- orthorhombic AgHfScZn$_2$ (Cmcm, orthorhombic): ML-DFT (r2SCAN) mean ε2 over 800–2500 nm (interband only, no Drude term) 37
- orthorhombic CaCu$_5$Ga$_2$ (Immm, orthorhombic): ML-DFT (r2SCAN) mean ε2 over 800–2500 nm (interband only, no Drude term) 44
- orthorhombic Au$_3$Mg (Pmm2, orthorhombic): ML-DFT (r2SCAN) mean ε2 over 800–2500 nm (interband only, no Drude term) 35
- Ca2NiPtCo (Imm2): ML-DFT (r2SCAN) mean ε2 over 800–2500 nm (interband only, no Drude term) 28
- SrAu2Te2 (P-3m1): ML-r2SCAN+rVV10 mean ε2 over 800–2500 nm (interband only, no Drude term) 7
- tetragonal As$_2$SbSr$_2$ (P4/mbm, tetragonal): ML-r2SCAN+rVV10 mean ε2 over 800–2500 nm (interband only, no Drude term) 23
- AlGaCuTc (Fm-3m): ML-DFT (r2SCAN) mean ε2 over 800–2500 nm (interband only, no Drude term) 21
- monoclinic Co$_5$Cr$_2$Mn$_2$Ru$_5$ (C2/c, monoclinic): ML-DFT (r2SCAN) mean ε2 over 800–2500 nm (interband only, no Drude term) 66
- rhombohedral EuIn$_2$Zn$_9$ (R$\bar{3}$m, rhombohedral): ML-DFT (r2SCAN) mean ε2 over 800–2500 nm (interband only, no Drude term) 69
- orthorhombic Ag$_2$Ga$_8$Zn (Immm, orthorhombic): ML-DFT (r2SCAN) mean ε2 over 800–2500 nm (interband only, no Drude term) 86
- cubic CsO$_3$W (Pm$\bar{3}$m, cubic): ML-r2SCAN+U mean ε2 over 800–2500 nm (interband only, no Drude term) 1
- monoclinic CuHPt (C2/m, monoclinic): ML-DFT (r2SCAN) mean ε2 over 800–2500 nm (interband only, no Drude term) 24
- hexagonal Ga$_3$Mg$_2$Ru (P6$_3$/mmc, hexagonal): ML-DFT (r2SCAN) mean ε2 over 800–2500 nm (interband only, no Drude term) 29
- hexagonal Ca$_7$NiSe$_{47}$Ta$_{22}$ (P6$_3$/mcm, hexagonal): ML-r2SCAN+rVV10 mean ε2 over 800–2500 nm (interband only, no Drude term) 6
- tetragonal GeHf$_2$Pd$_2$ (P4/mbm, tetragonal): ML-DFT (r2SCAN) mean ε2 over 800–2500 nm (interband only, no Drude term) 35
- rhombohedral Hf$_9$Mg$_2$Nb$_3$Rh$_{20}$Zr$_6$ (R$\bar{3}$m, rhombohedral): ML-DFT (r2SCAN) mean ε2 over 800–2500 nm (interband only, no Drude term) 42
- tetragonal AuMo$_2$ (I4/mmm, tetragonal): ML-DFT (r2SCAN) mean ε2 over 800–2500 nm (interband only, no Drude term) 42
- orthorhombic GeRh$_3$Y$_4$ (Pmm2, orthorhombic): ML-DFT (r2SCAN) mean ε2 over 800–2500 nm (interband only, no Drude term) 40
- cubic AlMnMoSi (F$\bar{4}$3m, cubic): ML-DFT (r2SCAN) mean ε2 over 800–2500 nm (interband only, no Drude term) 27
- cubic B$_{12}$BaTa (Fm$\bar{3}$m, cubic): ML-DFT (r2SCAN) mean ε2 over 800–2500 nm (interband only, no Drude term) 13
- Ti3Mn2 (P4/mmm): ML-DFT (r2SCAN) mean ε2 over 800–2500 nm (interband only, no Drude term) 37
- LaTiPt (P4/nmm): ML-DFT (r2SCAN) mean ε2 over 800–2500 nm (interband only, no Drude term) 22
- hexagonal Al$_3$Ge$_2$Hf$_3$Pd (P$\bar{6}$2m, hexagonal): ML-DFT (r2SCAN) mean ε2 over 800–2500 nm (interband only, no Drude term) 34
- cubic AlFeMgTa (F$\bar{4}$3m, cubic): ML-DFT (r2SCAN) mean ε2 over 800–2500 nm (interband only, no Drude term) 31